# Approximate values from a learned model for real and hypothetical materials (not calculations)

- LaAl0.25In0.75O3/SrHfO3 on LaScO3(001): an ML model of a dielectric-dependent hybrid+SOC (remark: this method failed a lab check) valence band discontinuity ΔE_v (positive if higher in LaAl0.25In0.75O3) 0.74 eV